the lanthanum yttrium germanide LaYGe3 [I4mm] was studied in ML-r²SCAN, where its transverse sound speed equals 2.09 km/s. Within ML-r²SCAN, Ba2RuPdGa6 [P-1] is found to have a unscreened plasma energy of free electrons of 1.94 eV. Within ML-r²SCAN, Mg3TiAl6Zn2 intermetallic [P4_2/mnm] is found to have a width of hyperbolic range of 0.000 eV. Within ML-r²SCAN, Y5In2Ga3Ag10S20 [Pmm2] is found to have a highest longitudinal phonon frequency at gamma of 388 cm-1. A (101)-oriented surface of stannous chloride [Pnma] (from the bulk band edges) was studied in ML-HSE06, where its electron affinity equals 3.36 eV. Mn3PdO8·4H2O [P-1] was studied in ML-r²SCAN and r²SCAN+rVV10, where its refractive index equals 2.30. Ta10Nb5In3Pd2 intermetallic [P4/mmm] was studied in ML-r²SCAN, where its states at Fermi level with spin-orbit coupling equals 0.95 per eV per atom. Within ML-r²SCAN+rVV10, a P6_3/mmc TlInS2(0001)/P-3m1 Tm2O2S(0001) stack is found to have a shortest distance across of 3.12 Å. Y3Cr4Ge4 [C2/m] was studied in ML-r²SCAN, where its resistivity times mean free path along worst axis equals 71 ×10⁻¹⁶ Ω m². Within ML-r²SCAN, a (114)-oriented surface of ordered Zn0.5Cd0.5S [P-4m2] is found to have a tensile surface stress averaged over directions of 0.13 N/m. Tb2TeSeO [P2_1/c] (temperature: 300 K) was studied in ML-r²SCAN, where its frequency below which heat is carried (50%) equals 43.5 cm-1. Within ML-r²SCAN+rVV10, Mg(0001)/LiTaO3(11−20) (remark: this method failed a lab check) is found to have a work of adhesion (at most twice the metal's surface energy) of 1.02 J/m². Within ML-r²SCAN, Ca3Si8H [R-3m] is found to have an elastic constant (C13) of 32 GPa. SrZrSi3O9 [P-6c2] was studied in ML-r²SCAN, where its hole mass (in the ab plane) equals 9.9 m_e. Within ML-r²SCAN+rVV10, TbH2Cl [R-3m] (at 300 K) is found to have a four phonon percent of heat carrying phonons scattering of 6.9. Within ML-r²SCAN, ZnFeReSeCl8 [Pccn] is found to have an estimated least direct gap of 0.96 eV. Ta3Ru8Sn5 intermetallic [Cmmm] was studied in ML-r²SCAN, where its volume equals 16.2 Å³ per atom. Within ML-r²SCAN, Sr3Ca2Al9 [R-3m] is found to have a permittivity at 633 nm (ε1) of 0.2. the strontium indium oxide Sr2In2O5 [Ima2] was studied in ML-r²SCAN, where its electron Frohlich coupling equals 1.64. FrSb(PO4)2 [P-3m1] was studied in ML-r²SCAN shifted to the HSE06 gap, where its Abbe number equals 53.3. the rhodium tin carbide Rh3SnC [Pm-3m] was studied in ML-r²SCAN, where its zero point energy equals 38.4 meV/atom. Within ML-r²SCAN, the sodium uranium aluminum fluoride Na16U3Al6F52 [P-1] is found to have a volume of 12.7 Å³ per atom. Within ML-r²SCAN, the calcium silver mercury oxide CaAg2Hg2O4 [P4/nbm] is found to have a vibrational free energy (200 K) of 17.9 meV/atom. CrAl64 intermetallic [P-43m] was studied in ML-r²SCAN, where its magnetisation equals 0.042 T.